Surrogate-model predictions

With ML-HSE06, we obtain for a pair made of a beryllium dopant on an indium site and a molybdenum dopant on an indium site in bixbyite In$_2$O$_3$ a pairing energy (neutral defects, > 0 is attractive) of 2.21 eV.

Calculations on a pair made of a niobium dopant on a zinc site and fluorine in an interstitial position in ZnO with ML-HSE06 (remark: shallow levels aren't counted) yield a (1+/0) defect level above the top of the valence band of 2.42 eV.

Calculations on a pair made of a phosphorus dopant on a germanium site and iron in an interstitial position in tetragonal GeO$_2$ with ML-HSE06 yield a pairing energy (Fermi energy at mid-gap, > 0 is attractive) of -0.17 eV.

Calculations on a pair made of an iodine dopant on a nitrogen site and nickel in an interstitial position in GaN with ML-HSE06 yield a pairing energy (neutral defects, > 0 is attractive) of 0.33 eV.

Calculations on a pair made of a substitutional aluminum atom and vanadium in an interstitial position in Si with estimated HSE06 yield a pairing energy (Al$_{\mathrm{Si}}^{1-}$ + vanadium$_{\mathrm{i}}^{1+}$ → (Al$_{\mathrm{Si}}$-vanadium$_{\mathrm{i}}$)$^{0}$, > 0 is attractive) of 0.71 eV.

Calculations on a pair made of a lithium dopant on a silicon site and a zirconium dopant on a silicon site in alpha-quartz SiO$_2$ with ML-predicted HSE06 yield a pairing energy (Li$_{\mathrm{Si}}^{1-}$ + Zr$_{\mathrm{Si}}^{0}$ → (Li$_{\mathrm{Si}}$-Zr$_{\mathrm{Si}}$)$^{1-}$, > 0 is attractive) of 1.76 eV.

With ML-predicted HSE06, we obtain for a pair made of a phosphorus dopant on a silicon site and iron in an interstitial position in zinc-blende SiGe (alloy in an ordered configuration) a pairing energy (Fermi energy at mid-gap, > 0 is attractive) of 0.03 eV.

With ML-HSE06, we obtain for Cu on Ti's site next to interstitial Li in rutile TiO2 (P42/mnm) (remark: shallow levels aren't counted) a (1+/0) defect level above the top of the valence band of 0.41 eV.

With ML-estimated HSE06, we obtain for a pair made of a tungsten dopant on a hafnium site and copper in an interstitial position in HfO$_2$ (No. 29) (remark: shallow levels aren't counted) a (2-/3-) defect level above the top of the valence band of 5.12 eV.

Calculations on a pair made of a cadmium dopant on a hafnium site and copper in an interstitial position in HfZrO$_4$ (No. 7) (alloy in an ordered configuration) with ML-HSE06 yield a pairing energy (Fermi level at the host's own trapped hole's level, > 0 is attractive) of 0.48 eV.

Calculations on palladium diffusing interstitially in Ge (singly positive) with ML-HSE06 yield a migration barrier of 0.15 eV.

Calculations on a pair made of a cobalt dopant on a silicon site and a phosphorus dopant on a silicon site in 3C-SiC (No. 216) with surrogate HSE06 (remark: shallow levels aren't counted) yield a (1+/0) defect level below the bottom of the conduction band of 1.37 eV.